Approximate values: calculated results with some random noise added.

The metastable (2-/-) level relative to the valence band maximum for Al on Si's site next to interstitial Li in α-quartz SiO2 (P3221) (remark: some electrons of Al_Si–Li_i(-2) may be the host's own), according to approximate r²SCAN, is about 6.26 eV.
Using approximate r²SCAN, we find that the metastable (+/2+) level relative to the valence band maximum for Si substituting for B adjacent to H in an interstitial position (Si_B–H_i) in h-BN is about 1.61 eV.
According to approximate HSE, the metastable (-/0) level relative to the valence band maximum for Sn substituting for Ga adjacent to a Zn monovacancy (SnGa–VZn) in ZnGaInO4 (P2/m, ordered alloy structure) equals 1.14 eV.
This section concerns S on O's site next to interstitial O in α-quartz SiO2 (P3221), whose metastable (2-/-) level relative to the valence band maximum in approximate HSE is about 4.59 eV.
Here the metastable (5-/4-) level relative to the valence band maximum for Ta substituting for Hf adjacent to interstitial O (Ta_Hf–O_i) in ZrHfO4 (Pc, ordered alloy structure) (remark: the host may rearrange around Ta_Hf–O_i(-4); some electrons of Ta_Hf–O_i(-4) may be the host's own) is given by approximate HSE as 5.0 eV.
The table lists the approximate HSE metastable (4+/5+) level relative to the valence band maximum for As on Ge's site next to N on O's site in rutile GeO2 (P42/mnm) (remark: As_Ge–N_O(+4) has rearranged away from the named sites; As_Ge–N_O(+4) may not be converged) as 0.3 eV.
According to approximate r²SCAN, the metastable (0/+) level relative to the valence band maximum for an oxygen–silicon divacancy (VO–VSi) in HfSiO4 (I4_1/amd) (remark: the host may rearrange around v_O–v_Si(+1); v_O–v_Si can rearrange into a lower defect) equals 1.47 eV.
If you need the metastable (+/2+) level relative to the valence band maximum for N substituting for O adjacent to Si substituting for Al (NO–SiAl) in rhombohedral AlLaO3, approximate HSE gives about 1.3 eV.
Result for Ca substituting for Hf adjacent to Sr substituting for Hf (CaHf–SrHf) in monoclinic HfO2 (remark: the host may rearrange around Ca_Hf–Sr_Hf(-2)), approximate r²SCAN level, metastable (3-/2-) level relative to the valence band maximum: 1.4 eV.
Estimated metastable (3+/4+) level relative to the valence band maximum for Al substituting for Si adjacent to B substituting for C (AlSi–BC) in 4H-SiC (approximate r²SCAN): 0.22 eV.
For F substituting for O (FO) in alpha-quartz SiO2, the metastable (-/0) level relative to the valence band maximum expected from approximate PBE0 is about 5.5 eV.
The approximate r²SCAN data give the metastable (4-/3-) level relative to the valence band maximum for Ta substituting for Hf adjacent to Y substituting for Hf (TaHf–YHf) in ZrHfO4 (Pc, ordered alloy structure) (remark: some electrons of Ta_Hf–Y_Hf(-4) may be the host's own) as about 4.78 eV.
The approximate HSE data give the metastable (-/0) level relative to the valence band maximum for Ca substituting for Y adjacent to H in an interstitial position (Ca_Y–H_i) in C-type Y2O3 as 5.27 eV.
Entry for N substituting for O adjacent to N substituting for O (NO–NO) in m-HfO2: approximate HSE metastable (2-/-) level relative to the valence band maximum = about 2.1 eV.
Q: What is the approximate r²SCAN metastable (0/+) level relative to the valence band maximum for Mg substituting for Zr adjacent to Ta substituting for Zr (MgZr–TaZr) in monoclinic ZrO2 (remark: the host may rearrange around Mg_Zr–Ta_Zr(+1))? A: 0.5 eV.
